Estimates for ideal, clean interfaces

Task: estimate the surrogate r2SCAN+rVV10 result for V3S (110) (I-42m)/BaZrN2 (001) (P4/nmm) (remark: this method failed a lab check: work of separation).
Answer: interface separation energy 1.54 J m⁻²

Q: What does surrogate r2SCAN+rVV10 give for NiSi (111) (Pnma)/PrHg (100) (Pm-3m)?
A: The interface separation energy is 3.19 J m⁻².